Learned estimates of DFT results for possibly hypothetical materials (not simulated directly):

With ML-r2SCAN, we obtain for Ag5Zn3 in P4/mmm a plasma frequency of 8.67 eV.
With ML-r²SCAN+rVV10, we obtain for Ta2CoAl2 in R-3m a plasma frequency of 2.98 eV.
With ML-r²SCAN+rVV10, we obtain for S17Sb3Sn3Zr3 in P4mm a plasma frequency of 1.52 eV.
Calculations on CoLaTi in Amm2 with ML-r2SCAN yield a plasma frequency of 2.36 eV.